Learned estimates of DFT results for materials that may not exist.

Calculations on RuAl(110) in contact with Pd-terminated PdCoO₂(0001) with ML-r2SCAN+rVV10 (remark: this method failed a lab check) yield an ideal work of separation of 4.9 J m⁻².

Calculations on Pd(111) on TiAl-ended Ti3AlC(001) (antiperovskite structure) with ML-r2SCAN+rVV10 (remark: this method failed a lab check) yield an ideal work of separation of 4.6 J m⁻².

With ML-r2SCAN+rVV10, we obtain for Au(001) in contact with Ta₂O₅(100) (remark: this method failed a lab check) an ideal work of separation of 0.6 J m⁻².

Calculations on Ir(111) in contact with WSi-terminated W₅Si₃(110) with ML-r2SCAN+rVV10 (remark: this method failed a lab check) yield an ideal work of separation of 5.5 J m⁻².

Calculations on AgMg(110) on PtCoO2(01−12) (delafossite structure) with ML-r2SCAN+rVV10 (remark: this method failed a lab check) yield an ideal work of separation of 2.3 J m⁻².

Calculations on Fe(110) in contact with BaWO₄(101) with ML-r2SCAN+rVV10 (remark: this method failed a lab check) yield an ideal work of separation of 0.7 J m⁻².

With ML-r2SCAN+rVV10, we obtain for K(110) in contact with tetragonal zirconia-type ZrO₂(001) (remark: this method failed a lab check) an ideal work of separation of 0.6 J m⁻².

Calculations on Cr(110) on Ru-ended RuSi(111) (caesium chloride structure) with ML-r2SCAN+rVV10 (remark: this method failed a lab check) yield an ideal work of separation of 3.9 J m⁻².

Calculations on AgMg(110) on SrO-ended SrTiO3(001) (cubic perovskite structure) with ML-r2SCAN+rVV10 (remark: this method failed a lab check) yield an ideal work of separation of 0.8 J m⁻².

With ML-r2SCAN+rVV10, we obtain for Pt(001) on TaN(001) (rock salt structure) (remark: this method failed a lab check) an ideal work of separation of 4.3 J m⁻².

Calculations on Y(0001) on Li2O(111) (antifluorite structure) with ML-r2SCAN+rVV10 (remark: this method failed a lab check) yield an ideal work of separation of 0.7 J m⁻².

Calculations on Hf(0001) in contact with O-terminated PtCoO₂(01−11) with ML-r2SCAN+rVV10 (remark: this method failed a lab check) yield an ideal work of separation of 5.1 J m⁻².

Calculations on Tl(0001) in contact with SnO₂(110) with ML-r2SCAN+rVV10 (remark: this method failed a lab check) yield an ideal work of separation of 1.1 J m⁻².

Calculations on CuAu(101) in contact with N-terminated tungsten carbide-type TaN(10−12) with ML-r2SCAN+rVV10 (remark: this method failed a lab check) yield an ideal work of separation of 1.6 J m⁻².

Calculations on Pb(001) in contact with Li₂SiO₃(100) with ML-r2SCAN+rVV10 (remark: this method failed a lab check) yield an ideal work of separation of 0.3 J m⁻².

With ML-r2SCAN+rVV10, we obtain for Ni(001) in contact with Nb-terminated NbB₂(0001) (remark: this method failed a lab check) an ideal work of separation of 5.6 J m⁻².